Calculated results with some random noise added

compound; symmetry; case; functional; result
diamond cubic Si; Fd-3m; Bi on Si's site next to P on Si's site; approximate HSE06; binding energy (positive if they attract) (Bi_Si(0) + P_Si(+1) + e⁻ → Bi_Si–P_Si(0)) 0.74 eV
monoclinic HfO2; P21/c; Lu on Hf's site next to Sn on Hf's site; approximate HSE06; binding energy (positive if they attract) (Fermi level at the conduction band's bottom) -0.31 eV
quartz (SiO2); P3221; Mg–Li defect pair (Mg_Si–Li_i); approximate HSE06; binding energy (positive if they attract) (Mg_Si(-2) + Li_i(+1) → Mg_Si–Li_i(-1)) 2.95 eV
β-Ga2O3; C2/m; C–N defect pair (C_O–N_O); approximate HSE06; binding energy (positive if they attract) (between neutral defects) 2 eV
wurtzite GaN; P63mc; Ca on Ga's site next to Sc on Ga's site; approximate HSE06; binding energy (positive if they attract) (Ca_Ga(0) + Sc_Ga(0) → Ca_Ga–Sc_Ga(0)) -0.54 eV
α-Al2O3; -; Ca–vacancy defect pair (Ca_Al–V_O); approximate HSE06; binding energy (positive if they attract) (Ca_Al(-1) + v_O(0) → Ca_Al–v_O(-1)) 0.69 eV